None of the values below was calculated or measured; each is a machine-learned estimate of what the named method would yield. Some random noise has been added.

System: a single O atom replacing Si directly beside the Si vacancy in SiGe (F-43m); functional: surrogate HSE06; pair binding strength (energy by which the neutral pair lies below its separate neutral constituents): about 2.00 eV.
What does surrogate HSE06 give for the pair binding strength (energy by which the neutral pair lies below its separate neutral constituents) of the first-neighbour pair formed by Mo occupying one Ge site and interstitial N in Ge (Fd-3m)? 2.5 eV.
Surrogate HSE06 capture energy (drop in energy on adding one neutral interstitial to the neutral cluster) for silicon containing interstitial Co attached to a vacancy whose nearest neighbours include one Be: 3.5 eV.
[surrogate HSE06] The interstitial trapping energy (energy before capture minus energy after, neutral charge states throughout) for the H interstitial attached to a complex of one vacancy and one Be on adjoining lattice sites in silicon is 2.6 eV.
Using surrogate HSE06, we find that the pair binding energy (neutral charge states, negative if unbound) for substitutional F on the Ge site and F on the Ge sublattice in adjacent positions in the SiGe, ordered as zinc blende (the real alloy is random) lattice is about 1.90 eV.
The surrogate HSE06 number for the binding energy (neutral pair relative to its separate neutral parts, positive if bound) of one P atom in place of a host Ge atom and the Sn_Si substitutional defect in adjacent positions in the SiGe, ordered as zinc blende (the real alloy is random) lattice is about 0.42 eV.
According to surrogate HSE06, the neutral complex binding energy for SiGe, ordered as zinc blende (the real alloy is random) containing Br at a site normally held by Si and a single Be atom replacing Ge as nearest neighbours equals 2.42 eV.
The surrogate HSE06 neutral-pair binding energy for the first-neighbour pair formed by one H atom in place of a host Si atom and an extra Ta atom between lattice sites in silicon is about 3.1 eV.
Entry for a substitutional Ca atom next to the Mg-on-Ge substitution in Ge (Fd-3m): surrogate HSE06 neutral-pair binding energy = 2.2 eV.
Property: vacancy-dopant cluster binding energy (amount by which the neutral cluster lies below all its isolated neutral parts); system: a monovacancy with two S and two Zn substituted in its first shell in silicon; surrogate HSE06 value: about 8.8 eV.
Surrogate HSE06 | a pair of adjacent defects in germanium comprising C at an interstitial site and the Li_i defect | neutral complex binding energy | 1.16 eV
The surrogate HSE06 result for the binding energy (separated minus paired, all defects neutral) of substitutional Bi on the Ge site with interstitial W as its nearest neighbour in Ge is about 0.37 eV.
For a system consisting of Ge with the Mn interstitial sitting right next to one Cu atom in an interstitial position, the surrogate HSE06 binding energy (separated minus paired, all defects neutral) is about 0.9 eV.
At the surrogate HSE06 level, the binding energy (separated minus paired, all defects neutral) for S at a site normally held by Si adjacent to In on the Ge sublattice in SiGe, ordered as zinc blende (the real alloy is random) is 2.0 eV.
